Estimated by a model fitted to DFT

Sb (01$\bar{1}$5)/ZrSi (001); ML-r2SCAN+rVV10; work of separation 1.46 J m⁻²
CrB$_4$ (001)/TaRu (101); ML-r2SCAN+rVV10; work of separation 5.15 J m⁻²
NbPd$_3$ (001)/Ba$_2$CaWO$_6$ (110); ML-r2SCAN+rVV10 (remark: this method failed a lab check: work of separation); work of separation 1.91 J m⁻²
YGa$_2$ (10$\bar{1}$1)/Co$_2$MnSi (110); ML-r2SCAN+rVV10; work of separation 2.79 J m⁻²
ZrSe$_3$ (001)/SiGe (110); ML-r2SCAN+rVV10; work of separation 0.65 J m⁻²
BaZnO$_2$ (01$\bar{1}$2)/Ba$_2$ZrO$_4$ (001); ML-r2SCAN+rVV10; work of separation 0.79 J m⁻²
ThN (100)/ZnAl$_2$Se$_4$ (001); ML-r2SCAN+rVV10 (remark: this method failed a lab check: work of separation); work of separation 1.77 J m⁻²
Ta$_2$Ni (110)/BaNbO$_3$ (110); ML-r2SCAN+rVV10; work of separation 2.78 J m⁻²
AlInN$_2$ (100) [wurtzite (11-20)]/cubic C (100); ML-r2SCAN+rVV10; work of separation 4.42 J m⁻²
Co$_2$FeAl (111)/Mg$_2$Si (111); ML-r2SCAN+rVV10 (remark: this method failed a lab check: work of separation); work of separation 2.69 J m⁻²
BaAgSb (10$\bar{1}$2)/YCuS$_2$ (100); ML-r2SCAN+rVV10; work of separation 0.62 J m⁻²
PrH$_2$ (110)/NdAlO$_3$ (01$\bar{1}$2); ML-r2SCAN+rVV10 (remark: this method failed a lab check: work of separation); work of separation 1.51 J m⁻²
IrGe (001)/tetragonal BaTiO$_3$ (100); ML-r2SCAN+rVV10 (remark: this method failed a lab check: work of separation); work of separation 1.22 J m⁻²
BaS (100)/K$_3$Bi (0001); ML-r2SCAN+rVV10; work of separation 0.31 J m⁻²
Zr$_3$AlN (001)/Ag (111); ML-r2SCAN+rVV10; work of separation 2.34 J m⁻²
PrB$_6$ (111)/PtTe (0001); ML-r2SCAN+rVV10; work of separation 0.67 J m⁻²
K$_2$Se (110)/ZnAs (010); ML-r2SCAN+rVV10; work of separation 0.84 J m⁻²
TaAs (001)/NiGe (001); ML-r2SCAN+rVV10; work of separation 3.04 J m⁻²
NiSi (011)/Tl (10$\bar{1}$1); ML-r2SCAN+rVV10; work of separation 1.44 J m⁻²
NbSi$_2$ (0001)/PaIr$_3$ (100); ML-r2SCAN+rVV10; work of separation 5.05 J m⁻²
WC (10$\bar{1}$1)/ZnTe (111)A; ML-r2SCAN+rVV10 (remark: this method failed a lab check: work of separation); work of separation 1.73 J m⁻²
SnSe (010) (Cmcm)/Sr$_3$As$_4$ (110); ML-r2SCAN+rVV10; work of separation 0.6 J m⁻²
V$_2$C (111)/In (110); ML-r2SCAN+rVV10; work of separation 2.67 J m⁻²
P63/mmc Zr(10-10) on P-3m1 Hf2N2S(0001); ML-r2SCAN+rVV10 (remark: this method failed a lab check: work of separation); work of separation 2.93 J m⁻²
Fd-3m ZrW2(100) on C2/m Ni3Sn4(001); ML-r2SCAN+rVV10; work of separation 3.41 J m⁻²
P63/mmc Nb2AlC(0001) on P63/mmc Sr(10-10); ML-r2SCAN+rVV10; work of separation 1.97 J m⁻²
Ag (111)/CuGaSe$_2$ (103); ML-r2SCAN+rVV10 (remark: this method failed a lab check: work of separation); work of separation 1.08 J m⁻²
tetragonal MoO$_2$ (101)/AlNbO$_4$ (20$\bar{1}$); ML-r2SCAN+rVV10 (remark: this method failed a lab check: work of separation); work of separation 1.12 J m⁻²
Pm-3m MgPd(110) on P63/mcm Nb5N6(10-10); ML-r2SCAN+rVV10; work of separation 2.69 J m⁻²
Au (111)/BaAg$_2$ (121); ML-r2SCAN+rVV10; work of separation 1.91 J m⁻²
ZrSi$_2$ (001)/TbMg (100); ML-r2SCAN+rVV10; work of separation 2.75 J m⁻²
V$_6$C$_5$ (0001)/ScAlN$_2$ (100) [wurtzite (11-20)]; ML-r2SCAN+rVV10 (remark: this method failed a lab check: work of separation); work of separation 2.9 J m⁻²